# Neural-network predictions for materials that may not exist (not calculations)

Compound; Symmetry; Case; Method; Remark; Result
PdAl2O4; I-42d; (110) surface, from the bulk band edges; ML-HSE; -; ionization energy 7.43 eV
(10-14)-oriented SmRbSe2 surface; R-3m; -; ML-r²SCAN; -; surface energy γ 0.35 J m-2
PdZn2; Cmm2; -; ML-GGA-PBEsol; -; ρ(300 K) 9.3 uOhm cm
TcAgNaF6; P-31c; -; ML-PBEsol+U; -; static k value 5.63
MgZnTe2; I-42d; V on Mg's site; ML-HSE; further charges may be stable; ε(+/0) − E_v 0.82 eV
a-HfSiO4 covered by largely disordered CaMo; -; -; ML-r²SCAN; "a learned potential made the glass; this method failed a lab check"; eWF 3.64 eV
Zn5Y2Ti4; P2/m; -; ML-r²SCAN; -; ħω_p 1.92 eV
Ti3La4O8S4; C2; -; ML-HSE; -; estimated band gap 2.29 eV
Ta2Ca2O7; C2/m; -; ML-DD-r2SCANH with spin-orbit coupling; -; estimated band gap 7.87 eV
KAg2AlS3; P21/c; (11-2) surface; ML-r²SCAN; -; ionization energy 5.06 eV
lead titanate/lanthanum gallate interface, pseudomorphic on SrTiO3(001); -; -; an ML model of a dielectric-dependent hybrid + spin-orbit coupling; this method failed a lab check; band offset CBM(second layer) − CBM(first layer) 2.13 eV
Bi2CaSiO6; Pna21; -; ML-r²SCAN; -; static k value 22.9
ZnFeTb; I4/mmm; -; ML-r²SCAN; -; ħω_p 3.35 eV
TaCO4; Immm; -; ML-r²SCAN; -; average linear thermal expansion coefficient at 300 K 3.0 ×10⁻⁶ K⁻¹
(101)-oriented BeHgS2 surface; I-42d; from the bulk band edges; ML-r²SCAN; -; ionization energy 6.42 eV
W14IrFeGa4Zr2; P422; -; ML-r²SCAN; -; estimated band gap 0.00 eV
Hf2ZnLa2O8; P-4m2; -; ML-r²SCAN; -; electronic dielectric constant 4.29
Ti3FeNiBi3; Cmmm; -; ML-r²SCAN; -; estimated band gap 0.00 eV
gallium antimonide/AlSb0.8125As0.1875 interface, pseudomorphic on Cd0.125Mg0.875Se(110); -; -; ML-HSE06 + spin-orbit coupling; this method failed a lab check; band offset CBM(second layer) − CBM(first layer) 0.04 eV
Ge in Ni at 700 K; -; -; ML-r²SCAN; -; segregation free energy at grain boundaries (ΔF_seg) -0.37 eV
(101)-oriented Ge2Ta surface; I4/mmm; -; ML-RPBE; -; RPBE adsorption energy of CH3 0.64 eV
molybdenum dioxide (100) covered by chromium(110); -; -; ML-r2SCAN+rVV10; this method failed a lab check; work of separation W_sep 2.73 J m-2
Ag2CaF8; I422; -; ML-r²SCAN; -; hole mass 4.2 mₑ
Al8Y4As6Se6S3; P-1; -; ML-r²SCAN; -; hole mass 1.06 mₑ